NaLaS2 (space group R-3m) | ML-HSE06 | estimated band gap 3.35 eV
monoclinic Y₂Hf₄Ga₃N₃ (space group C2/c, no. 15) | ML-HSE06 | estimated band gap 0.00 eV
monoclinic Y₂GaGePt (space group C2/m, no. 12) | ML-HSE06 | estimated band gap 0.00 eV
monoclinic ZnSiAsP₃ (space group Cc, no. 9) | ML-HSE06 | estimated band gap 1.44 eV
triclinic AcLaY₂HfS₉ (space group P-1, no. 2) | ML-HSE06 | estimated band gap 2.13 eV
monoclinic Hg₂NaInCl₄ (space group P2/m, no. 10) | ML-HSE06 | estimated band gap 1.63 eV
orthorhombic K₃YP₂ (space group Ibam, no. 72) | ML-HSE06 | estimated band gap 1.79 eV
rhombohedral ScTi₂AlNi₂O₉ (space group R3c, no. 161) | ML-HSE06 | estimated band gap 4.24 eV
MgAg2Sb (space group P4/mmm) | ML-HSE06 | estimated band gap 0.00 eV
rhombohedral NaAlC (space group R-3m, no. 166) | ML-DD-r2SCANH | estimated band gap 1.83 eV
monoclinic Y₇Cu₁₆Cr₈AsTe₃₂ (space group Cm, no. 8) | ML-HSEsol | estimated band gap 0.00 eV
hexagonal CaHfS₃ (calcium hafnium sulfide) (space group P6₃/mmc, no. 194) | ML-HSE06 | estimated band gap 0.97 eV
monoclinic CoNpSe₄ (space group C2/m, no. 12) | ML-HSE06 | estimated band gap 0.00 eV
monoclinic ordered Cd₀.₂₅Zn₀.₇₅S (space group P2₁, no. 4) | ML-HSE06 | estimated band gap 3.02 eV
triclinic CaTa₄VO₁₂ (space group P1, no. 1) | ML-HSE06 | estimated band gap 1.80 eV
monoclinic CdSc₂Se₄ (space group Pc, no. 7) | ML-HSE06 | estimated band gap 1.77 eV
monoclinic TlSnGeRhF₁₀ (space group P2₁, no. 4) | ML-GW (G0W0@r2SCAN) | estimated band gap 4.83 eV
triclinic WH₅C₉O₃F₃ (space group P1, no. 1) | ML-HSE06 | estimated band gap 3.67 eV
MgInGaSnO6 (space group R3) | ML-HSE06 | estimated band gap 3.76 eV
monoclinic Li₅Mg₂Mn₄NbO₁₃ (space group P2₁/c, no. 14) | ML-HSE06 | estimated band gap 2.99 eV
Mg7BeFe8Sb8Te8 (space group P-1) | ML-DD-RSH-CAM with spin-orbit coupling | estimated band gap 1.02 eV
monoclinic AsSe₆IF₆ (space group P2/c, no. 13) | ML-HSE06 | estimated band gap 2.33 eV
orthorhombic ordered BeGaTe₀.₅Se₀.₅As (space group Cmm2, no. 35) | ML-HSE06 | estimated band gap 2.00 eV
monoclinic PdAuSe₄ (space group C2/m, no. 12) | ML-HSE06 | estimated band gap 0.00 eV